ML-HSE gives a-Ti0.41Si0.3Y0.29O1.855 (remark: a learned potential made the glass) a predicted gap with tail states of 4.46 eV.